ML-PBEsol gives the (3 1 0) surface of NbCa2N3 (Cmc2_1) an ionisation energy of 3.10 eV.
ML-r²SCAN gives the (1 2 0) surface of AuNdTe2 (P2_1/c) (remark: 4f levels left out) an ionisation energy of 4.93 eV.
ML-r²SCAN predicts that the (001) surface of Cs2Mg3H8 (C2/m) has an ionisation energy of 3.57 eV.
ML-r²SCAN+rVV10 predicts that the (1 1 1) surface of ReLi2At2Cl4 (P2_1/m) has an ionisation energy of 6.04 eV.
ML-r²SCAN+rVV10 gives the (110) surface of KTaTeO6 (Cc) an ionisation energy of 5.90 eV.
ML-r²SCAN predicts that the (0 1 0) surface of ordered Bi6Mo0.75W0.25S12 (Pmn2_1) has an ionisation energy of 5.74 eV.
ML-r²SCAN predicts that the (3 1 0) surface of Bi2Sn2Ti2O11 (P4_2/mbc) has an ionisation energy of 6.74 eV.
ML-r²SCAN gives the (0 0 1) surface of TaAuO3 (C2/m) an ionisation energy of 5.78 eV.
ML-r²SCAN+rVV10 predicts that the (1 1 0) surface of In3Sr2B5O10 (Pnnm) has an ionisation energy of 4.27 eV.
ML-r²SCAN predicts that the (3 0 1) surface of cubic WCaSr2O6 has an ionisation energy of 4.88 eV.
ML-r²SCAN gives the (2 1 1) surface of OsMg2H6 (Fm-3m) an ionisation energy of 5.47 eV.
ML-r²SCAN predicts that the (110) surface of Cs2CaH2I2 (P-1) has an ionisation energy of 4.96 eV.